Estimates, from a fitted model

ML-estimated bandgap [eV]:
CsYHgS$_{3}$: 3.17
CsLu$_{0.96}$Ho$_{0.04}$S$_{2}$O$_{8}$: 7.65
CoTa2O5.85Li0.005N0.095: 3.09
ZrW2S5.52O2.48: 2.01
Ba$_{5}$NaNb$_{4}$HO$_{16}$: 3.67
Fe2TeW2S9.5Se0.5: 1.19
KSc(BrO3)4: 5.01
K0.75Zr1.86Cu0.25S4: 1.45
CsSnF0.3Br2.7: 1.94
Rb3Pr2Br9: 4.65
LaLiSiSe$_{4}$: 2.77
Mn0.42Zn0.58SiN2: 3.86
In0.05Al0.95As: 2.23
Sr$_{5}$Ta$_{0.2}$Nb$_{3.8}$O$_{15}$: 4.04
Rb₂PtCl₅.₉₅Br₀.₀₅: 2.15
MnV$_{0.1}$Sb$_{1.9}$Se$_{4}$: 0.59